Estimates for ideal, clean interfaces

Calculations on SrF$_{2}$ (111) covered by Pd (001) with ML-predicted r²SCAN+rVV10 (remark: this method failed a lab check: a work of adhesion's change between two substrates) yield a work of interfacial separation per unit area of 0.6 J m-2.

With ML-predicted r²SCAN+rVV10, we obtain for cubic FeNi$_{3}$ (111) on top of hexagonal NbN (10$\bar{1}$0) an interface separation energy of 3 J m-2.